Estimates from a network trained on simulations for real and hypothetical materials (not simulated directly)

ML-r²SCAN run on Cr3In2O8 (space group C2/m), (0 0 1) slab finished: γ_surf = 1.18 J/m2